Predictions of a model fitted to DFT for materials that may not exist (not first-principles results)

Compound	Theory	Remark	Result
cubic NaF (100) covered by rhombohedral NaScO2 (0001)	ML-r2SCAN+rVV10	this method failed a lab check	work of separation (WoS) 0.56 J m-2
NiAl (110)/1L HfS2	ML-r2SCAN+rVV10	-	rigid work of separation 0.57 J m-2